Surrogate-model predictions

| crystal | theory | remark | result |
|---|---|---|---|
| film of hexagonal Cd(0001) on cubic ZrN(100) | surrogate r²SCAN+rVV10 | - | work of interfacial separation 1.2 J/m² |
| Li(110) on CaTiO3(001) (orthorhombic perovskite structure) | surrogate r²SCAN+rVV10 | this method failed a lab check: a work of adhesion's change between two substrates | work of separation (WoS) 1.3 J/m² |
| film of orthorhombic FeSe2(010) on cubic ZnRh2O4(110) | surrogate r²SCAN+rVV10 | - | work of interfacial separation 2 J/m² |
| film of orthorhombic Cu2GeTe3(010) on SiO2(100) (P41212) | surrogate r²SCAN+rVV10 | this method failed a lab check: work of separation | work of interfacial separation 1.2 J/m² |
| film of orthorhombic RuB2(110) on tetragonal MnPt(001) | surrogate r²SCAN+rVV10 | - | work of interfacial separation 3.9 J/m² |
| film of monoclinic ZrS3(001) on cubic GeTe(110) | surrogate r²SCAN+rVV10 | - | work of interfacial separation 0.3 J/m² |
| film of SnSe(100) (Pnma) on rhombohedral FeBO3(0001) | surrogate r²SCAN+rVV10 | - | work of interfacial separation 0.7 J/m² |
| film of cubic LiBr(100) on hexagonal BeO(0001)A | surrogate r²SCAN+rVV10 | - | work of interfacial separation 0.7 J/m² |
| P-3m1 Hf2N2S(01-11) on P4/nmm SnO(001) | surrogate r²SCAN+rVV10 | - | work of interfacial separation 0.3 J/m² |
| film of cubic Nb(110) on cubic Na(110) | surrogate r²SCAN+rVV10 | - | work of interfacial separation 1.2 J/m² |
| film of cubic BaMoO3(100) on tetragonal In(110) | surrogate r²SCAN+rVV10 | - | work of interfacial separation 1.1 J/m² |
| AgMg(110) coating on MgWO4(−111) (wolframite type) | surrogate r²SCAN+rVV10 | this method failed a lab check: a work of adhesion's change between two substrates | work of separation (WoS) 0.9 J/m² |
| I4/mmm WSi2(101) on P6/mmm YCu5(11-21) | surrogate r²SCAN+rVV10 | - | work of interfacial separation 3.3 J/m² |
| film of TaN(11-20) (P-62m) on orthorhombic SrSn(010) | surrogate r²SCAN+rVV10 | - | work of interfacial separation 1.4 J/m² |
| film of orthorhombic NdRhO3(100) on tetragonal Cu2ZnGeS4(001) | surrogate r²SCAN+rVV10 | - | work of interfacial separation 1 J/m² |
| film of cubic Rh2P(111) on tetragonal CoPt(001) | surrogate r²SCAN+rVV10 | - | work of interfacial separation 3 J/m² |